ML estimates for possibly hypothetical materials

We ran ML-r2SCAN+rVV10 with HSE06 band edges on monoclinic HfZrO4(001) [ferroelectric hafnia (100)] contacted by Nb2GaC(0001), lattice match 3 (remark: this method failed a lab check) and found that its Schottky barrier Φ_n is 1.32 eV.
We ran ML-r2SCAN+rVV10 with HSE06 band edges on MoO3(100) contacted by tetragonal YSi2(001) (remark: this method failed a lab check) and found that its Schottky barrier Φ_n is 0.24 eV.
When Fm-3m Ir(100) on Imm2 SrSi6N8(100) is calculated with ML-r2SCAN+rVV10 with HSE06 band edges (remark: this method failed a lab check), the Schottky barrier Φ_n is 2.40 eV.
We ran ML-r2SCAN+rVV10 with HSE06 band edges on CaMgC2O6(21-34) contacted by TiAl3(101) (remark: this method failed a lab check) and found that its Schottky barrier Φ_n is 2.07 eV.
When TiO2(100) [P42/mnm] contacted by TiH2(101) is calculated with ML-r2SCAN+rVV10 with HSE06 band edges (remark: this method failed a lab check), the Schottky barrier Φ_n is 0.47 eV.
When Pa-3 PdAs2(100) on P63/mmc CuScO2(11-20) is calculated with ML-r2SCAN+rVV10 with HSE06 band edges (remark: this method failed a lab check), the Schottky barrier Φ_n is 2.36 eV.
We ran ML-r2SCAN+rVV10 with HSE06 band edges on MgAs4(100) contacted by TaB2(0001) (remark: this method failed a lab check) and found that its Schottky barrier Φ_n is 0.99 eV.
We ran ML-r2SCAN+rVV10 with HSE06 band edges on Pnnm CrB4(001) on P21/m V2O5(001) (remark: this method failed a lab check) and found that its Schottky barrier Φ_n is 0.30 eV.
We ran ML-r2SCAN+rVV10 with HSE06 band edges on P6422 TaSi2(0001) on Pnnm Bi2O2S(110) (remark: this method failed a lab check) and found that its Schottky barrier Φ_n is -0.41 eV.
We ran ML-r2SCAN+rVV10 with HSE06 band edges on cubic C(111) contacted by YNi2(111) (remark: this method failed a lab check) and found that its Schottky barrier Φ_n is 4.17 eV.
We ran ML-r2SCAN+rVV10 with HSE06 band edges on I4/mmm ZrH2(101) on I4/mcm Ba3TiS5(001) (remark: this method failed a lab check) and found that its Schottky barrier Φ_n is 0.39 eV.
We ran ML-r2SCAN+rVV10 with HSE06 band edges on WS2(0001) contacted by Nb3Te(100) (remark: this method failed a lab check) and found that its Schottky barrier Φ_n is 0.59 eV.
When Mg2Ge(110) contacted by TaO2(100) is calculated with ML-r2SCAN+rVV10 with HSE06 band edges (remark: this method failed a lab check), the Schottky barrier Φ_n is 0.20 eV.
When cubic CdSe(110) contacted by Mo2N(100) is calculated with ML-r2SCAN+rVV10 with HSE06 band edges (remark: this method failed a lab check), the Schottky barrier Φ_n is -0.23 eV.
We ran ML-r2SCAN+rVV10 with HSE06 band edges on MgSe2(100) contacted by ScSb(100) (remark: this method failed a lab check) and found that its Schottky barrier Φ_n is 1.40 eV.
When Fddd TiGe2(111) on P21/c BaO2H2(10-1) is calculated with ML-r2SCAN+rVV10 with HSE06 band edges (remark: this method failed a lab check), the Schottky barrier Φ_n is 3.24 eV.
When InSb(111)A contacted by Hf2Si(001) is calculated with ML-r2SCAN+rVV10 with HSE06 band edges (remark: this method failed a lab check), the Schottky barrier Φ_n is -0.03 eV.
When MgO2H2(0001) contacted by NiSi2(111) is calculated with ML-r2SCAN+rVV10 with HSE06 band edges (remark: this method failed a lab check), the Schottky barrier Φ_n is 4.72 eV.
We ran ML-r2SCAN+rVV10 with HSE06 band edges on PbS(110) contacted by TaSe3(001) (remark: this method failed a lab check) and found that its Schottky barrier Φ_n is 0.49 eV.
When Mg4Ta2O9(0001) contacted by Fe3Al(110) is calculated with ML-r2SCAN+rVV10 with HSE06 band edges (remark: this method failed a lab check), the Schottky barrier Φ_n is 2.51 eV.
When SiSe2(100) contacted by LaZn5(0001) is calculated with ML-r2SCAN+rVV10 with HSE06 band edges (remark: this method failed a lab check), the Schottky barrier Φ_n is 0.49 eV.
When CaCO3(21-34) contacted by Cr(100) is calculated with ML-r2SCAN+rVV10 with HSE06 band edges (remark: this method failed a lab check), the Schottky barrier Φ_n is 2.45 eV.
When Cu3PSe4(010) contacted by Pt(110) is calculated with ML-r2SCAN+rVV10 with HSE06 band edges (remark: this method failed a lab check), the Schottky barrier Φ_n is 0.61 eV.
When AlSb(100) contacted by PtIn2(111) is calculated with ML-r2SCAN+rVV10 with HSE06 band edges (remark: this method failed a lab check), the Schottky barrier Φ_n is 1.16 eV.